Estimates, from a fitted model

# ML-estimated phononic thermal conductivity [W/(m K)]; ML-estimated heat of formation [eV/at.]; ML-estimated highest zone-centre phonon frequency [cm⁻¹]
Ag2GeMgS4 (I-42m) = 0.61, -0.65, 400
AlAs3In2 = 11.6, -0.39, 350
ordered SnTe0.5S0.5 = 0.79, -0.39, 220
Mn0.9108Fe0.0792Cu1.02As0.99 = 2.49, -0.20, 250
In4Li3P3Sb2 = 5.1, -0.42, 380
GeSbSe = 1.69, -0.21, 280
S6SiZn4 = 5.7, -0.99, 530
Ni7Pr2Sb4 = 2.59, -0.59, 240
ZrCo0.94Ir0.06Sb = 11.3, -0.80, 250
Mo0.8Co0.92Ru0.08P = 7.3, -0.56, 480
Ta0.729Cd0.081CoSb = 2.41, -0.28, 290
H12Sr3Yb4 = 5.2, -0.66, 1200